Estimates, from a fitted model

Columns: ML-estimated enthalpy of formation [eV atom⁻¹]; ML-estimated thermal conductivity [W m⁻¹ K⁻¹]; ML-estimated mean atomic volume [Å³]; ML-estimated shear modulus [GPa]; ML-estimated bulk modulus [GPa]
Li2CaMnSO7 -2.28 2.07 11.03 42 73
Sr6N5 -0.68 2.34 21.8 27 56
Co2Te3 (cobalt telluride) -0.20 6.2 20.6 35 69
CuI2 (copper iodide) -0.23 1.48 32.1 9 17.6
LiPrF4 (lithium praseodymium fluoride) -4.03 3.71 12.65 34 78
Ga2Ni intermetallic -0.34 73 14.82 44 117
Ca2Gd intermetallic -0.03 9.5 39.9 11 22.3
Na3Sc3SiAg2Se9 -1.24 0.76 23.3 19 46.5
Li3FeF6 (C2/c) -2.95 3.24 10.22 33 56
Fe3Si2ClO7 -2.25 3.21 12.33 45 107
Eu2Ge2O7 -2.72 4.37 13.47 51 123
SnI1.97Br0.03 -0.49 0.62 38.3 8 17.9
NaBrCl2 -1.10 0.81 27.4 5.1 12.1
K2CuF6 -2.20 1.69 14.53 10 25.0
CeIn3As4 (cerium indium arsenide) -0.58 2.50 26.1 30 64
Ag3BiS3 (silver bismuth sulfide) -0.21 0.284 22.1 9 32.2